Values estimated by a neural network for real and hypothetical materials

[ML-r²SCAN+U] Sr6Ge3InO14 in Amm2: C44 = 54.6 GPa
[ML-r²SCAN] Sc8SiSn4Te3 in R-3m: C44 = 48.1 GPa
[ML-r²SCAN] Hf3Rh4Ga2 in Cm: C44 = 63.0 GPa
[ML-r²SCAN+rVV10] C12H22N2O2Se2 in P-1: C44 = 6.5 GPa